Task: estimate the ML-r²SCAN result for a-Si33.3Ta3.3O40.6N22.8 (remark: a learned potential made the glass).
Answer: estimated energy gap including band tails 2.48 eV

Task: estimate the ML-r²SCAN result for LuTi8O6 (001) in P2/m.
Answer: surface energy 1.44 J m-2

Q: What does ML-r2SCAN+rVV10 with HSE06 band edges give for the rhombohedral MoS2(0001)/LiRhO2(0001) heterointerface?
A: The ΔEv (film relative to the substrate) is 0.11 eV.

Task: estimate the ML-r2SCAN with HSE06's shift result for amorphous Si69La23Al8 oxide (remark: a learned potential made the glass; this method failed a lab check).
Answer: estimated optical band gap (Tauc) 6.59 eV